Machine-learning estimates, not calculations

tetragonal Sr₂ZnN₂ (001) on a cubic SrCl₂ (110) substrate; ML-r2SCAN+rVV10; work of separation: 0.5 J/m²
tetragonal Pr₂O₂Te (103) on a rhombohedral GeTe (112̄0) substrate; ML-r2SCAN+rVV10; work of separation: 0.62 J/m²
rhombohedral NaInSe₂ (101̄4) on a tetragonal BaZrN₂ (001) substrate; ML-r2SCAN+rVV10; work of separation: 0.8 J/m²
hexagonal PtSb (101̄0) on a cubic ZrRh₃ (100) substrate; ML-r2SCAN+rVV10; work of separation: 2.8 J/m²